Compound & Theory & Remark & Electron barrier from the first layer into the second [eV] \\
\hline
LaAl$_{0.25}$Sc$_{0.75}$O$_{3}$/Sr$_{0.5}$Pb$_{0.5}$TiO$_{3}$ interface on Ba$_{0.5}$Pb$_{0.5}$ZrO$_{3}$(001) & an ML model of a dielectric-dependent hybrid+SOC & this method failed a lab check & -2.66 \\
β-Al$_{1.25}$In$_{0.25}$Ga$_{0.5}$O$_{3}$/β-(In$_{0.125}$Ga$_{0.875}$)$_{2}$O$_{3}$ interface on β-Al$_{0.5}$Ga$_{1.5}$O$_{3}$(−201) & an ML model of a dielectric-dependent hybrid+SOC & this method failed a lab check & -0.82 \\
β-(In$_{0.25}$Ga$_{0.75}$)$_{2}$O$_{3}$/β-Ga$_{2}$O$_{3}$ interface on β-Al$_{0.5}$In$_{0.5}$GaO$_{3}$(010) & an ML model of a dielectric-dependent hybrid+SOC & this method failed a lab check & 0.35 \\
LaScO3/CaSnO3 on LaScO3(001) & an ML model of a dielectric-dependent hybrid+SOC & this method failed a lab check & -2.37 \\
β-Al$_{0.75}$In$_{0.25}$GaO$_{3}$/β-Al$_{0.5}$In$_{0.5}$GaO$_{3}$ interface on β-Al$_{0.5}$Ga$_{1.5}$O$_{3}$(001) & an ML model of a dielectric-dependent hybrid+SOC & this method failed a lab check & -0.51 \\
lanthanum indate/calcium stannate interface on KTaO$_{3}$(001) & an ML model of a dielectric-dependent hybrid+SOC & this method failed a lab check & -1.10 \\
K$_{0.5}$Ag$_{0.5}$NbO$_{3}$/sodium tantalate interface on CaTiO$_{3}$(001) & an ML model of a dielectric-dependent hybrid+SOC & this method failed a lab check & 1.04 \\
β-AlIn$_{0.25}$Ga$_{0.75}$O$_{3}$/β-Al$_{0.75}$In$_{0.5}$Ga$_{0.75}$O$_{3}$ interface on β-Al$_{0.25}$Ga$_{1.75}$O$_{3}$(−201) & an ML model of a dielectric-dependent hybrid+SOC & this method failed a lab check & -0.45 \\
β-(Al$_{0.25}$Ga$_{0.75}$)$_{2}$O$_{3}$/β-Al$_{1.25}$In$_{0.25}$Ga$_{0.5}$O$_{3}$ interface on β-AlGaO$_{3}$(−201) & an ML model of a dielectric-dependent hybrid+SOC & this method failed a lab check & 0.39 \\
β-AlIn0.5Ga0.5O3/β-Al1.25In0.25Ga0.5O3 on β-Al0.75Ga1.25O3(010) & an ML model of a dielectric-dependent hybrid+SOC & this method failed a lab check & 0.81 \\
Sr$_{0.5}$Pb$_{0.5}$TiO$_{3}$/strontium titanate interface on SrGeO$_{3}$(001) & an ML model of a dielectric-dependent hybrid+SOC & this method failed a lab check & 0.02 \\
Ba$_{0.5}$Pb$_{0.5}$TiO$_{3}$/LaSc$_{0.5}$In$_{0.5}$O$_{3}$ interface on BaSnO$_{3}$(001) & an ML model of a dielectric-dependent hybrid+SOC & this method failed a lab check & 3.01 \\